Estimated by a model fitted to DFT

With estimated r2SCAN+rVV10, we obtain for I-42d MgGeAs2(110) on Fm-3m CaO(100) a work of separation of 0.5 J/m².
Calculations on P63/mmc Re(10-10) on C2/m Nb6C5(021) with estimated r2SCAN+rVV10 yield a work of separation of 5.1 J/m².
With estimated r2SCAN+rVV10, we obtain for R-3 ZnPtF6(01-12) on R-3m Sr3P2O8(0001) a work of separation of 0.5 J/m².
With estimated r2SCAN+rVV10, we obtain for Ti(101̄0) on a Li₃N(112̄0) substrate (remark: this method failed a lab check: work of separation) a work of separation of 2.9 J/m².